This document contains no calculations or measurements, only machine-learned estimates of what each named method would give. Some random noise has been added.

The predicted complex binding energy for neutral pair from neutral constituents (positive means attraction) for a complex of the C interstitial and a Br-for-As substitution in zinc blende BAs, using ML-estimated hybrid DFT (HSE06), is 1.73 eV.
With ML-estimated hybrid DFT (HSE06), the binding energy E_b (neutral pair from neutral constituents, isolated defects minus complex) for interstitial boron next to carbon incorporated on the arsenic sublattice in aluminum arsenide is 3.7 eV.
The ML-estimated hybrid DFT (HSE06) number for the E_bind (neutral defects, positive means attraction) of Bi on Sb's site next to F on Sb's site in zinc-blende GaSb (F-43m) is 0.4 eV.
ML-estimated hybrid DFT (HSE06) puts the complex binding energy (neutral pair from neutral constituents, isolated defects minus complex) for Ba on Ga's site next to Nb on Ga's site in zinc-blende GaP (F-43m) at 2.8 eV.
Result for Co on Cd's site next to interstitial O in zinc-blende CdTe (F-43m), ML-estimated hybrid DFT (HSE06) level, binding energy Eb for neutral defects (> 0 is attractive): 1.4 eV.
The ML-estimated hybrid DFT (HSE06) number for the pair binding energy (energy released on pairing) for neutral pair from neutral constituents of antimony substituting for oxygen next to a chromium interstitial defect in Si2N2O (Cmc21, No. 36) is about 4.0 eV.
In ML-estimated hybrid DFT (HSE06), the binding energy (cost of moving the two defects far apart, all species neutral) associated with the defect formed when the V_Se defect captures an added N atom on top of the layer in 1L-MoSe2 is 4.3 eV.
Within the ML-estimated hybrid DFT (HSE06) approximation, the binding energy (positive if bound) for neutral defects for the (Zn(Si)–Cl(O)) defect complex in sinoite (Si2N2O) takes the value 6.4 eV.
Next is a Na–Pd defect pair (Naᵢ–Pd(In)) in cubic In₂O₃, where ML-estimated hybrid DFT (HSE06) puts the binding energy for neutral pair from neutral constituents (energy cost of separating the pair) at about -0.17 eV.
The ML-estimated hybrid DFT (HSE06) number for the Eb for neutral pair from neutral constituents (isolated defects minus complex) of a complex of Zr substituting for Cd and an O interstitial in cubic CdTe is 3.66 eV.
